Surrogate-model predictions

formula & symmetry & system & method & remark & result \\
\hline
diamond (C) & - & B_C-F_C pair & estimated HSE06 & shallow levels aren't counted & E_C − ε(+2/+1) 4.58 eV \\
4H-SiC & P63mc & one Te atom in place of a host Si atom and one Si atom in place of a host C atom on neighbouring sites & ML-estimated HSE06 & shallow levels aren't counted & transition level below conduction band (+1/0) 0.85 eV \\
beta-Ga2O3 & - & Ge_Ga-Cr_i complex & surrogate HSE06 & shallow levels aren't counted & ε(+2/+1) measured down from the conduction band edge 0.9 eV \\
rhombohedral LaAlO3 & - & Ge on Al's site next to Nb on La's site & ML-predicted HSE06 & shallow levels aren't counted & ε(+3/+2) measured down from the conduction band edge 2.35 eV \\
B4 ZnO & - & substitutional Y on the Zn sublattice beside Hf in place of one Zn atom & surrogate HSE06 & shallow levels aren't counted & charge transition level (+3/+2) below the conduction band minimum 0.29 eV \\
alpha-quartz GeO2 & P3121 & P on O's site next to Sr on Ge's site & surrogate HSE06 & shallow levels aren't counted & energy of the -2/-3 transition below the conduction band bottom 0.44 eV \\
α-SnO & P4/nmm & Sr on Sn's site next to a vacancy of O & ML-predicted HSE06 & shallow levels aren't counted & transition level below conduction band (+2/0) 0.23 eV \\
wurtzite GaN & - & F_i interstitial next to an extra, interstitial Fe atom & ML-HSE06 & shallow levels aren't counted & 0/-1 thermodynamic level below the CBM 0.03 eV \\
wurtzite AlN & - & As_N-Fe_Al pair & estimated HSE06 & shallow levels aren't counted & CBM-referenced depth of ε(+1/0) 3.74 eV \\